Machine-learning estimates, not calculations

hexagonal La2O3, diffusion of O-site Ga via O vacancies, 1+ charge state
functional: ML-r2SCAN
migration barrier: 2.43 eV

4H-SiC, diffusion of Si-site Na via Si vacancies, 1+ charge state
functional: ML-estimated r2SCAN
migration barrier: 4.82 eV

wurtzite BeO, Sb_i diffusion, 1+ charge state
functional: ML-predicted r2SCAN
migration barrier: 1.41 eV

tetragonal SnO, Ti_i diffusion, 2+ charge state
functional: ML-estimated r2SCAN
migration barrier: 1.02 eV

zincblende ZnTe, Hf_i diffusion, 1+ charge state
functional: ML-predicted r2SCAN
migration barrier: 1.61 eV

fluorite-type CaF2, In_i diffusion, 3+ charge state
functional: estimated r2SCAN
migration barrier: 2.33 eV

bixbyite Y2O3, Cu_i diffusion, 1- charge state
functional: surrogate r2SCAN
migration barrier: 1.09 eV

zincblende InP, Mn_i diffusion, neutral charge state
functional: ML-estimated r2SCAN
migration barrier: 0.58 eV

monoclinic HfO2, interstitial vanadium diffusion, 2+ charge state
functional: ML-estimated HSE06
migration barrier: 3 eV

tetragonal ZrO2, In_i diffusion, 1+ charge state
functional: surrogate r2SCAN
migration barrier: 1.42 eV

fcc Cu, diffusion of Cu-site F via Cu vacancies
functional: surrogate r2SCAN
migration barrier: 0.78 eV

rutile SnO2, Br_i diffusion, 1+ charge state
functional: ML-HSE06
migration barrier: 0.53 eV

Sc2O3 (Ia-3), Nb migration by the vacancy mechanism, bixbyite, on Sc's site, paired with a vacancy of Sc, charge -1
functional: surrogate r2SCAN
migration barrier: 3.34 eV

bixbyite In2O3, C_i diffusion, 4+ charge state
functional: ML-estimated r2SCAN
migration barrier: 1.7 eV

zircon-type ZrSiO4, C_i diffusion, neutral charge state
functional: ML-estimated r2SCAN
migration barrier: 1.69 eV

diamond-cubic Ge, diffusion of Ge-site Ca via Ge vacancies, 2- charge state
functional: ML-HSE06
migration barrier: 1.84 eV